Properties predicted by machine learning for possibly hypothetical materials.

SrKPtCu [P2/m] | ML-r²SCAN | ΔHf: -0.30 eV atom⁻¹
Mn5Fe10Co2Ni3(001) surface [I4/mmm] | ML-RPBE | ΔE_H (RPBE): -0.41 eV